# Values estimated by a neural network

[ML-r2SCAN+rVV10] amorphous Si91Hf9 oxide (remark: a learned potential made the glass): formation energy relative to the pure elements = -3.02 eV/atom
[ML-r²SCAN] RbPa(PO4)2 (space group P-3): modulus of elasticity in shear = 19.7 GPa
[ML-r2SCAN+rVV10] orthorhombic magnesium mercury telluride MgHg2Te3 (space group Cmc21, orthorhombic): modulus of elasticity in shear = 12.4 GPa
[ML-r2SCAN+U] orthorhombic niobium bismuth plutonium oxide NbBi2PuO8 (space group Cmmm, orthorhombic), for T = 300 K: lattice thermal conductivity without isotope scattering = 3.3 W m⁻¹ K⁻¹
[ML-r²SCAN] tetragonal Mg-Ir-Pt-Sn compound Mg2Ir3PtSn4 (space group P-4m2, tetragonal): predicted bandgap energy = 0.00 eV
[ML-r²SCAN] Ti3SiC2/β-Ga2O3 (001) Schottky contact: γ_int = -2.74 J/m^2
[ML-r2SCAN+rVV10] orthorhombic rubidium sodium indium phosphide Rb2NaInP2 (space group Ibam, orthorhombic), for T = 300 K: lattice thermal conductivity without isotope scattering = 1.85 W m⁻¹ K⁻¹
[ML-HSE] monoclinic CdSbP (space group C2, monoclinic), O_P (remark: further charges may be stable): donor level (0/+1) above Ev = 0.70 eV
[ML-r²SCAN] Lu2SnS5 (space group Imm2), (101) surface, from the bulk band edges: valence band maximum below the vacuum level = 6.17 eV
[ML-r2SCAN+rVV10] monoclinic Rb7MnAgHgTe3Se4 (space group C2/m, monoclinic), for T = 300 K: lattice thermal conductivity without isotope scattering = 0.41 W m⁻¹ K⁻¹
[an ML model of the study of adsorption in HSE06+D4 (starting from r2SCAN's structures)] (11-23) rhombohedral silver sulfide Ag11S9 surface (space group R3m, rhombohedral): H adsorption energy (HSE06+D4) = -0.54 eV
[ML-G0W0 with spin-orbit coupling] monoclinic Rb3Ta2AsS11 (space group Cc, monoclinic): predicted bandgap energy = 3.28 eV